Task: estimate the ML-r²SCAN result for Cd3Si3Ag8S14 (Pna21).
Answer: isotope-pure κ_ph at T = 300 K, averaged over directions (BTE, r2SCAN) 0.42 W/(m·K)

Q: What does ML-r²SCAN give for IrGe₄As₃ (P1, No. 1) (at a temperature of 300 K)?
A: The κ_L (isotopically pure) is 16.2 W/(m·K).

Q: What does ML-r2SCAN+rVV10 give for Ba₁₇Mg₇Ga₂Sb₁₈ (P1, No. 1) (temperature: 300)?
A: The isotope-pure κ_ph at T = 300 K, averaged over directions (BTE, r2SCAN) is 0.95 W/(m·K).

Task: estimate the ML-r2SCAN+rVV10 result for Be₃ZnO₄ (Pm-3m, No. 221).
Answer: isotope-pure κ_ph at T = 300 K, averaged over directions (BTE, r2SCAN) 28.4 W/(m·K)

Q: What does ML-r²SCAN give for Ca₄OF₆ (P4₂/nmc, No. 137)?
A: The isotope-pure κ_ph at T = 300 K, averaged over directions (BTE, r2SCAN) is 5.6 W/(m·K).

Task: estimate the ML-r²SCAN result for AgY(SeO₄)₂ (C2/m, No. 12) (at a temperature of 300 K).
Answer: κ_L (isotopically pure) 0.91 W/(m·K)

Q: What does ML-r²SCAN give for CsGaSi7As12 (P1) (temperature: 300)?
A: The isotope-pure κ_ph at T = 300 K, averaged over directions (BTE, r2SCAN) is 3.3 W/(m·K).

Q: What does ML-r²SCAN give for K₂Cd₅Hg₄Te₇Se₃ (P2₁, No. 4)?
A: The isotope-pure κ_ph at T = 300 K, averaged over directions (BTE, r2SCAN) is 0.296 W/(m·K).

Q: What does ML-r2SCAN+rVV10 give for ScGeSe₃ (R-3, No. 148) (at a temperature of 300 K)?
A: The κ_L (isotopically pure) is 6.7 W/(m·K).

Q: What does ML-r2SCAN+U give for IrInCr₂O₆ (P1, No. 1) (at a temperature of 300 K)?
A: The κ_L (isotopically pure) is 14.5 W/(m·K).

Q: What does ML-r²SCAN give for BeAl₂Se₄ (I-4, No. 82) (temperature: 300)?
A: The isotope-pure κ_ph at T = 300 K, averaged over directions (BTE, r2SCAN) is 16.7 W/(m·K).

Q: What does ML-r²SCAN give for CsGaSb₄ (Pnma, No. 62) (temperature: 300)?
A: The isotope-pure κ_ph at T = 300 K, averaged over directions (BTE, r2SCAN) is 1.56 W/(m·K).